Machine-learning estimates, not calculations

Within estimated hybrid DFT (HSE06), the tantalum–titanium complex (Ta_Hf–Ti_Hf) in ferroelectric orthorhombic hafnium dioxide (remark: shallow levels aren't counted) is found to have a (2+/+) charge transition level above the VBM of 0.38 eV.